This document contains no calculations or measurements, only machine-learned estimates of what each named method would give. Some random noise has been added.

The predicted interface segregation energy for the F_i defect at the boundary between Si(001) and a film of a-SiO1.22N0.52 (remark: an idealized interface; a learned potential made the glass), using ML-estimated r2SCAN, is about -3.0 eV.
With exchange and correlation described by ML-estimated r2SCAN, the segregation energy (dopant energy at the best interface site minus that inside the semiconductor) for the VRh/Si(001) interface with the Na_i defect (remark: an idealized interface) is about -1.6 eV.
For the pairing energy (neutral pair from neutral constituents, energy released on pairing) for interstitial Ag next to interstitial Cr in HfO2 (Pca21), the ML-estimated HSE06 value is 0.6 eV.
The ML-estimated r2SCAN value of the work of separation (relaxed, with the impurity staying on whichever surface gives the lower energy) for Cr(110) in contact with VN(110) across an interface containing N at a coverage of 3/4 ML (remark: not checked against measurements) is 2.4 J m⁻².
Going by ML-estimated r2SCAN+rVV10, the relaxed interfacial work of separation for an interface holding Zr at 1/4 monolayer coverage between V(110) and rutile-structured TiO2(100) (remark: this method failed a lab check: a work of adhesion's change between two substrates) should be about 3.0 J m⁻².
The ML-estimated r2SCAN value of the interfacial work of separation for TaN-terminated Ta2N(-12-11) covered first with 5.9 atoms/nm² of H and then with Sr(111) (remark: not checked against measurements) is 1.5 J m⁻².
